At the ML-r²SCAN+U+rVV10 level, Tl4PbBr6 (Cccm) shows a longitudinal sound velocity of 2.28 km/s. According to ML-DFT (r2SCAN), AlScRh2 (P4/mmm) has a longitudinal sound velocity of 6.15 km/s.